Machine-learning estimates, not calculations

1. Fm-3m Rb2S(110) on Pm-3m KMgF3(100): ML-r2SCAN+rVV10 work of separation 0.51 J/m^2
2. Al (111) deposited on Si-terminated V3Si (111): ML-r2SCAN+rVV10 (remark: this method has passed no lab check, and failed one on pairs that react) work of separation 2.83 J/m^2
3. R-3 MgPSe3(0001) on Fm-3m KBr(100): ML-r2SCAN+rVV10 work of separation 0.21 J/m^2
4. Ni3Ge (111) grown on LiZn (111): ML-r2SCAN+rVV10 work of separation 2.16 J/m^2
5. CaHCl (001) grown on Cs2TeCl6 (100): ML-r2SCAN+rVV10 work of separation 0.15 J/m^2
6. MnPd (110) grown on zinc-blende BN (110): ML-r2SCAN+rVV10 (remark: this method failed a lab check: work of separation) work of separation 1.87 J/m^2
7. WSi2 (001) grown on HfMo2 (110): ML-r2SCAN+rVV10 work of separation 4.92 J/m^2
8. NdPt2 (110) grown on YIr2 (100): ML-r2SCAN+rVV10 work of separation 3.68 J/m^2
9. β-Co (110) grown on trigonal La2O3 (01-11): ML-r2SCAN+rVV10 (remark: this method failed a lab check: work of separation) work of separation 1.23 J/m^2
10. WC (11-20) grown on Ti2GaN (0001): ML-r2SCAN+rVV10 work of separation 5.16 J/m^2
11. YPt3 (111) grown on KI (100): ML-r2SCAN+rVV10 (remark: this method failed a lab check: work of separation) work of separation 0.71 J/m^2
12. Pm-3m HoHg(110) on R-3c NdAlO3(10-14): ML-r2SCAN+rVV10 (remark: this method failed a lab check: work of separation) work of separation 1.98 J/m^2